| crystal | symmetry | method | result |
|---|---|---|---|
| SrBiAsO5 | P-1 | ML-r²SCAN | mh* 2.17 mₑ |
| LaAl3O6 | C2/m | ML-r²SCAN | mh* 2.17 mₑ |
| KAcTa2O7 | P4/mmm | ML-r²SCAN | mh* 2.85 mₑ |
| Na3AtBr2 | P-3m1 | ML-r²SCAN+rVV10 | mh* 1.56 mₑ |
| ordered Sc2Te0.25Se2.75 | P-43n | ML-r²SCAN+rVV10 | mh* 0.72 mₑ |
| S6H4CdBrO5P | P2_1/c | ML-r²SCAN+rVV10 | mh* 6.3 mₑ |
| NdCo6O12 | Cm | ML-r²SCAN+U | mh* 8.3 mₑ |
| ordered ZnSe0.875Te0.125 | F-43m | ML-r²SCAN | mh* 0.68 mₑ |
| La3InO6 | Cmc2_1 | ML-r²SCAN+rVV10, averaged at 300 K | direction-averaged hole mass 4.0 mₑ |
| ordered Cs2Rb0.5K0.5Bi | P-6m2 | ML-r²SCAN+rVV10 | mh* 2.36 mₑ |
| ordered Cs0.5K0.5BBr4 | R-3 | ML-r²SCAN+rVV10 | mh* 7.9 mₑ |
| Ca2TaWO6 | I4 | ML-r²SCAN+U | mh* 3.8 mₑ |
| Cs20K5Cu5Te2Pt3O10 | P-1 | ML-r²SCAN+rVV10 | mh* 8.6 mₑ |
| MnFeF5 | P4mm | ML-r²SCAN+U | mh* 3.9 mₑ |
| K2ZrO3 | Pnma | ML-r²SCAN | mh* 5.3 mₑ |
| SnMnH2Cl8 | C2/m | ML-r²SCAN+U+rVV10 | mh* 3.6 mₑ |
| Rb4Mg3MnF12 | Im-3m | ML-r²SCAN+U | mh* 18.4 mₑ |
| Cd2TeSe | Cm | ML-r²SCAN+rVV10 | mh* 0.55 mₑ |
| Cs2ThPaBr4F4 | P1 | ML-r²SCAN+rVV10 | mh* 14.3 mₑ |
| Mg32OTe31 | P-43m | ML-r²SCAN+rVV10 | mh* 1.67 mₑ |
| RbP15 | P-1 | ML-r²SCAN+rVV10 | mh* 2.09 mₑ |
| orthorhombic ErMnO3 | - | ML-r²SCAN | mh* 2.51 mₑ |
| Rb3Bi5O9 | P31m | ML-r²SCAN | mh* 2.93 mₑ |
| KLaMgTeO6 | P6_3mc | ML-r²SCAN | mh* 3.5 mₑ |
| NaYSn2F8 | P-1 | ML-r²SCAN+rVV10 | mh* 2.26 mₑ |
| Rb4Ce3TiAg4S12 | P1 | ML-r²SCAN+rVV10 | mh* 1.83 mₑ |
| C15H9NO4S | P-1 | ML-r²SCAN+rVV10 | mh* 7.7 mₑ |
| Ca3N2 | R-3c | ML-r²SCAN | mh* 2.71 mₑ |
| Li2Cd2SbAs | R3m | ML-r²SCAN | mh* 0.280 mₑ |
| SrCr2O4 | Cmcm | ML-r²SCAN+U | mh* 6.6 mₑ |
| ScO(OH) | I4/m | ML-r²SCAN+rVV10 | mh* 2.45 mₑ |
| BaTb2Nd2Be3SiO12 | P-1 | ML-r²SCAN | mh* 4.5 mₑ |